These calculated values have been blurred a little, so none is exact.

Our approximate HSE06 estimate of the 3D migration barrier for diffusion of Zn-site Li via Zn vacancies in zinc selenide (ZnSe) (charge state -3) (remark: The guest and the vacancy have formal charges of one sign, so they may repel, and be kept together only by the definition) is 1.50 eV.
For a system consisting of Zn hopping between interstitial positions in C (Fd-3m, diamond-cubic, charge state +2), the approximate r2SCAN 3D migration barrier is about 0.61 eV.
Turning to Ni hopping between interstitial positions in aluminum arsenide (AlAs) (charge state 0), the approximate HSE06 3D migration barrier amounts to about 0.76 eV.
Result for S hopping between interstitial positions in C (Fd-3m, diamond-cubic, charge state 0), approximate HSE06 level, 3D migration barrier: about 3.5 eV.
Q: What is the approximate r2SCAN migration energy (E_m) parallel to [0 0 1] for Fe hopping between interstitial positions in SiO2 (P3_221, α-quartz, charge state +2, unpaired electrons: 4)? A: 0.3 eV.
For diffusion of O-site N via O vacancies in GeO2 (P3_121, α-quartz, charge state +1) (remark: r2SCAN's barrier changed by -0.34 eV from the smaller supercell to the larger, so it may not be converged in the cell's size; In r2SCAN a form with the empty site further from the guest, or the host further rearranged, lies up to 1.4 eV below the lowest compact form; The r2SCAN search in 243 sites also met a path whose top is at only about 2.0 eV), the 3D migration barrier at the approximate r2SCAN level of theory is about 3.21 eV.
When F hopping between interstitial positions in tantalum carbide (TaC) (Fm-3m, rock-salt) is treated with approximate r2SCAN, the 3D migration barrier is 1.27 eV.
We consider S hopping between interstitial positions in HfSiO4 (I4_1/amd, zircon-type, charge state +2), for which the approximate r2SCAN migration energy (E_m) parallel to [0 0 1] is 1.31 eV.
For vanadium migration by the interstitial mechanism in InP (F-43m, zinc-blende, charge +2, unpaired electrons: 3), we find the approximate r2SCAN 3D migration barrier to be 0.79 eV.
